Estimates for ideal, clean interfaces

| formula | functional | remark | work of separation W_sep [J/m²] |
|---|---|---|---|
| Nb2GaC(0001) on KErTe2(10-14) | estimated r2SCAN+rVV10 | this method failed a lab check: work of separation | 1.7 |
| RuB2(001) on ZnSnF6(11-20) | estimated r2SCAN+rVV10 | this method failed a lab check: work of separation | 1.4 |
| Ba3TiS5(001) on MgSe(100) | estimated r2SCAN+rVV10 | - | 0.5 |
| NbPd3(112) on Pd2Si(11-21) | estimated r2SCAN+rVV10 | - | 3.6 |
| LaRu2(111) on Mg2PN3(100) | estimated r2SCAN+rVV10 | this method failed a lab check: work of separation | 1.6 |
| Bi2O2Se(103) on CaHI(001) | estimated r2SCAN+rVV10 | - | 0.3 |
| TiN(001)/Y2Si2O7(110) interface | estimated r2SCAN+rVV10 | this method failed a lab check: a work of adhesion's change between two substrates | 1 |
| I4/mcm Ta2B(101) on Pm-3m NbIr3(110) | estimated r2SCAN+rVV10 | - | 7.3 |
| Cu(100) on CuAl2(211) | estimated r2SCAN+rVV10 | - | 3.2 |
| Im-3m Mo(100) on P63/mmc Ti2GaN(0001) | estimated r2SCAN+rVV10 | - | 4.7 |
| cubic La(111) on Ni3B(010) | estimated r2SCAN+rVV10 | - | 4.1 |
| Cu2GeTe3(010) on CoCr2O4(110) | estimated r2SCAN+rVV10 | this method failed a lab check: work of separation | 1.1 |
| RbAgO(101) on InF3(01-12) | estimated r2SCAN+rVV10 | - | 0.5 |
| BaPd(111) on HfS2(0001) | estimated r2SCAN+rVV10 | this method failed a lab check: work of separation | 1 |
| Tm(0001) on ZrRu(100) | estimated r2SCAN+rVV10 | - | 4.4 |
| TlF(001) on ZnSiO3(100) | estimated r2SCAN+rVV10 | - | 0.9 |
| R-3 La4Ti3O12(0001) on P63/mmc Zr2N2S(0001) | estimated r2SCAN+rVV10 | - | 1 |
| R-3m RbNdS2(10-14) on Fm-3m BaO(100) | estimated r2SCAN+rVV10 | - | 0.6 |
| DyCl3(021) on MgPdF6(01-12) | estimated r2SCAN+rVV10 | - | 0.2 |
| CrB(010) on CuAl(10-1) | estimated r2SCAN+rVV10 | - | 4.1 |
| FePt(001) on Y3TaO7(010) | estimated r2SCAN+rVV10 | this method failed a lab check: work of separation | 1 |
| V2C(110) on Cs2PtCl6(100) | estimated r2SCAN+rVV10 | this method failed a lab check: work of separation | 0.7 |
| SmRh(110) on ZrCoBi(110) | estimated r2SCAN+rVV10 | this method failed a lab check: work of separation | 2.7 |
| I4/mmm ZrAl3(001) on P63/mmc Ti(0001) | estimated r2SCAN+rVV10 | - | 4.1 |
| Li3Sb(110) on ErAuSn(110) | estimated r2SCAN+rVV10 | - | 1.8 |
| Ni2In3(10-10) on ZnTiO3(0001) | estimated r2SCAN+rVV10 | this method failed a lab check: work of separation | 1.4 |
| Cr2O3(0001) on InAs(111)A | estimated r2SCAN+rVV10 | - | 1 |
| Fm-3m KI(100) on R-3 CaMgC2O6(10-14) | estimated r2SCAN+rVV10 | - | 0.4 |
| NbB2(11-20) on Hf3Te2(001) | estimated r2SCAN+rVV10 | - | 0.8 |
| MgAl2C2(0001) on ZnO(11-20) | estimated r2SCAN+rVV10 | - | 1.9 |
| Nb2C(100) on Zr3GeO8(001) | estimated r2SCAN+rVV10 | this method failed a lab check: work of separation | 2.9 |
| Nb(100) on PdGa(100) | estimated r2SCAN+rVV10 | - | 3.2 |